Fm-3m Pt(110) on Fm-3m NaCl(100), fit 3 by ML-r2SCAN+rVV10 with HSE06 band edges (remark: this method failed a lab check) -> barrier height Φ_Bn 2.81 eV
nickel germanide (101)/strontium pyroniobate (010) interface by ML-r2SCAN+rVV10 with HSE06 band edges (remark: this method failed a lab check) -> barrier height Φ_Bn 0.16 eV
manganese arsenide (10-10)/KAgO(110) interface by ML-r2SCAN+rVV10 with HSE06 band edges (remark: this method failed a lab check) -> barrier height Φ_Bn 1.54 eV
Im-3m Ta(100) on I41/amd SrCu2S2(112) by ML-r2SCAN+rVV10 with HSE06 band edges (remark: this method failed a lab check) -> barrier height Φ_Bn 0.78 eV
Pm-3n W(100) on P21/c ZrO2(111) by ML-r2SCAN+rVV10 with HSE06 band edges (remark: this method failed a lab check) -> barrier height Φ_Bn 1.18 eV
antimony(0001)/KAs(001) interface by ML-r2SCAN+rVV10 with HSE06 band edges (remark: this method failed a lab check) -> barrier height Φ_Bn 1.10 eV
ThNi2(10-11)/lanthanum lutetium oxide (100) interface by ML-r2SCAN+rVV10 with HSE06 band edges (remark: this method failed a lab check) -> barrier height Φ_Bn 2.40 eV
yttrium dodecaboride (100)/tristrontium silicate (101) interface by ML-r2SCAN+rVV10 with HSE06 band edges (remark: this method failed a lab check) -> barrier height Φ_Bn 2.09 eV
P63/mmc Co(0001) on I41/amd TiO2(101) by ML-r2SCAN+rVV10 with HSE06 band edges (remark: this method failed a lab check) -> barrier height Φ_Bn 0.18 eV
YGa2(0001)/gallium antimonide (111)B interface, lattice match 2 by ML-r2SCAN+rVV10 with HSE06 band edges (remark: this method failed a lab check) -> barrier height Φ_Bn 0.53 eV
Fm-3m Ag(100) on Pa-3 MgTe2(110) by ML-r2SCAN+rVV10 with HSE06 band edges (remark: this method failed a lab check) -> barrier height Φ_Bn 0.83 eV
Pm-3m YPd3(110) on P4/mmm K2PtCl4(100) by ML-r2SCAN+rVV10 with HSE06 band edges (remark: this method failed a lab check) -> barrier height Φ_Bn 0.58 eV
ThGe(100)/cubic zinc sulfide (100) interface by ML-r2SCAN+rVV10 with HSE06 band edges (remark: this method failed a lab check) -> barrier height Φ_Bn 1.66 eV
copper(100)/indium phosphide (110) interface by ML-r2SCAN+rVV10 with HSE06 band edges (remark: this method failed a lab check) -> barrier height Φ_Bn 0.34 eV
C2/c Cu6Sn5(001) on F-43m BAs(110) by ML-r2SCAN+rVV10 with HSE06 band edges (remark: this method failed a lab check) -> barrier height Φ_Bn 1.48 eV
tungsten diphosphide (010)/SnF3(100) interface by ML-r2SCAN+rVV10 with HSE06 band edges (remark: this method failed a lab check) -> barrier height Φ_Bn 1.27 eV
tungsten carbide (10-10)/calcium sulfide (100) interface by ML-r2SCAN+rVV10 with HSE06 band edges (remark: this method failed a lab check) -> barrier height Φ_Bn 1.87 eV
NdCd(110)/selenium(10-10) interface by ML-r2SCAN+rVV10 with HSE06 band edges (remark: this method failed a lab check; 4f levels left out) -> barrier height Φ_Bn 0.95 eV
ditungsten carbide (101)/BaMg2As2(0001) interface by ML-r2SCAN+rVV10 with HSE06 band edges (remark: this method failed a lab check) -> barrier height Φ_Bn 0.26 eV
Pnma ZrGe(010) on P4/nmm LiOH(001) by ML-r2SCAN+rVV10 with HSE06 band edges (remark: this method failed a lab check) -> barrier height Φ_Bn 1.02 eV
TaNi2(001)/zinc thiogallate (100) interface by ML-r2SCAN+rVV10 with HSE06 band edges (remark: this method failed a lab check) -> barrier height Φ_Bn 1.86 eV
hafnium carbide (100)/zinc hexafluorostannate (01-12) interface by ML-r2SCAN+rVV10 with HSE06 band edges (remark: this method failed a lab check) -> barrier height Φ_Bn 0.16 eV
P63/mmc Mg(0001) on I41/a CaZnF4(001) by ML-r2SCAN+rVV10 with HSE06 band edges (remark: this method failed a lab check) -> barrier height Φ_Bn 0.95 eV
YPt2(100)/indium fluoride (10-14) interface by ML-r2SCAN+rVV10 with HSE06 band edges (remark: this method failed a lab check) -> barrier height Φ_Bn 0.16 eV
diiron boride (211)/tellurium dioxide (100) interface by ML-r2SCAN+rVV10 with HSE06 band edges (remark: this method failed a lab check) -> barrier height Φ_Bn 1.99 eV
cobalt monosilicide (110)/beryllium sulfide (110) interface by ML-r2SCAN+rVV10 with HSE06 band edges (remark: this method failed a lab check) -> barrier height Φ_Bn 1.71 eV
niobium triselenide (10-1)/bismuth metasilicate (100) interface by ML-r2SCAN+rVV10 with HSE06 band edges (remark: this method failed a lab check) -> barrier height Φ_Bn 0.89 eV
gold(111)/indium antimonide (100) interface by ML-r2SCAN+rVV10 with HSE06 band edges (remark: this method failed a lab check) -> barrier height Φ_Bn -0.02 eV
rhodium(100)/thorium tetrachloride (001) interface by ML-r2SCAN+rVV10 with HSE06 band edges (remark: this method failed a lab check) -> barrier height Φ_Bn 1.45 eV
Imm2 Cu2GeTe3(121) on R-3c InF3(10-14), fit 2 by ML-r2SCAN+rVV10 with HSE06 band edges (remark: this method failed a lab check) -> barrier height Φ_Bn 1.24 eV
tin(101)/RbO(001) interface by ML-r2SCAN+rVV10 with HSE06 band edges (remark: this method failed a lab check) -> barrier height Φ_Bn 2.57 eV
indium monotelluride (110)/Cu2CdSiTe4(001) interface by ML-r2SCAN+rVV10 with HSE06 band edges (remark: this method failed a lab check) -> barrier height Φ_Bn 0.70 eV